{"compound": "Zr8W16O63Br", "space_group": "R3, no. 146", "method": "ML-r2SCAN", "net magnetization [μB per atom]": 0.005}
{"compound": "MgIn2O2S2", "space_group": "R-3m, no. 166", "method": "ML-r²SCAN+rVV10", "K [GPa]": 62}
{"compound": "La2Al3HgPd12", "space_group": "Cc, no. 9", "method": "ML-r2SCAN", "imaginary part of the interband dielectric function at 5 eV": 6.25}
{"compound": "BaMgAl2O5", "space_group": "P21/c", "method": "ML-r2SCAN", "Fröhlich polaron coupling constant for holes": 10.5}
{"compound": "BeMoO4", "space_group": "P2/c, no. 13", "method": "ML-r2SCAN", "index of refraction": 2.25}
{"compound": "K4CuAs2", "space_group": "R-3m, no. 166", "method": "ML-r²SCAN+rVV10 and r²SCAN", "electron Fröhlich coupling constant": 1.57}
{"compound": "Zn3Ga4O9", "space_group": "Cmm2, no. 35", "method": "ML-r2SCAN", "elastic constant C33 [GPa]": 239}
{"compound": "LaW2ZnAl4", "space_group": "Immm, no. 71", "method": "ML-r2SCAN", "R at the reflectance dip [%]": 46.6}
{"compound": "HoMg(100) (Pm-3m)/C(0001) (P63/mmc) stack", "method": "ML-r²SCAN+rVV10", "ΔΦ (HoMg relative to C) [eV]": -1.29}
{"compound": "Ag2F(10-10) (P-3m1) deposited on TlBiTe2(0001) (R-3m)", "method": "ML-r²SCAN+rVV10 with HSE06 band edges", "remark": "this method failed a lab check", "EF − Ev at the interface [eV]": 0.28}
{"compound": "PdTaB", "space_group": "P4/nmm, no. 129", "method": "ML-r2SCAN", "reflectivity at 633 nm [%]": 54.6}
{"compound": "LaSmTe2P2O12", "space_group": "P-31c, no. 163", "method": "ML-r²SCAN+U", "Pugh's ratio B/G": 2.09}
{"compound": "La2SiO4(ZrO3)", "space_group": "P-1, no. 2", "method": "ML-r2SCAN", "energy distance from the lowest conduction band to the next [eV]": 0.05}
{"compound": "RbAuBr6", "space_group": "P-1", "method": "ML-HSE06", "predicted band gap with SOC [eV]": 2.05}
{"compound": "Ca2Ir12Si7", "space_group": "P-6", "method": "ML-r2SCAN", "percentage of solar radiation absorbed by an opaque slab [%]": 45.5}
{"compound": "Au4In5", "space_group": "I4/mmm, no. 139", "method": "ML-r2SCAN", "imaginary part of the interband dielectric function at 1 eV": 57}